Machine-learning estimates, not calculations

rhombohedral Bi2Te3(0001)/cubic SrTiO3(110) interface / ML-predicted r²SCAN+rVV10 / work of separation (WoS) 0.3 J m⁻²
L10 NbIr(110)/monoclinic Ga4GeO8(20-1) interface / ML-predicted r²SCAN+rVV10 (remark: this method failed a lab check: work of separation) / work of separation (WoS) 1.38 J m⁻²
Cr(110) coating on MoO3(100) (molybdite type) / ML-predicted r²SCAN+rVV10 (remark: this method failed a lab check: a work of adhesion's change between two substrates) / interfacial cleavage energy 2.35 J m⁻²
CsCl-type NdZn(100)/orthorhombic PtSi(011) interface / ML-predicted r²SCAN+rVV10 / work of separation (WoS) 3.02 J m⁻²
face-centered cubic Ag(111)/cubic GaN(110) interface / ML-predicted r²SCAN+rVV10 (remark: this method failed a lab check: work of separation) / work of separation (WoS) 1.27 J m⁻²
tetragonal NbPd3(101)/fcc Pt(111) interface / ML-predicted r²SCAN+rVV10 / work of separation (WoS) 5.36 J m⁻²
cubic NbC(100)/cubic Ir(100) interface / ML-predicted r²SCAN+rVV10 / work of separation (WoS) 3.64 J m⁻²
hexagonal NbB2(11-20)/hexagonal LaZn5(10-10) interface / ML-predicted r²SCAN+rVV10 / work of separation (WoS) 3.19 J m⁻²
orthorhombic AuSn4(010)/trigonal Sc2C(01-11) interface / ML-predicted r²SCAN+rVV10 / work of separation (WoS) 1.8 J m⁻²
hexagonal TaB2(10-11)/rhombohedral LaAlO3(10-14) interface / ML-predicted r²SCAN+rVV10 (remark: this method failed a lab check: work of separation) / work of separation (WoS) 1.63 J m⁻²
orthorhombic Ni2Ge(100)/orthorhombic HfSi(001) interface / ML-predicted r²SCAN+rVV10 / work of separation (WoS) 3.58 J m⁻²
orthorhombic TlAgTe(100)/cubic C(100) interface / ML-predicted r²SCAN+rVV10 / work of separation (WoS) 0.66 J m⁻²
face-centered cubic Ag(111)/orthorhombic PtSi(100) interface / ML-predicted r²SCAN+rVV10 / work of separation (WoS) 2.24 J m⁻²
R-3m Bi3Se4(0001) on P42/mnm SnO2(101) / ML-predicted r²SCAN+rVV10 (remark: this method failed a lab check: work of separation) / work of separation (WoS) 0.62 J m⁻²
cubic NbO(100)/orthorhombic Ru4Si3(001) interface / ML-predicted r²SCAN+rVV10 / work of separation (WoS) 4 J m⁻²
bcc V(110)/cubic MgS(100) interface / ML-predicted r²SCAN+rVV10 (remark: this method failed a lab check: work of separation) / work of separation (WoS) 1.66 J m⁻²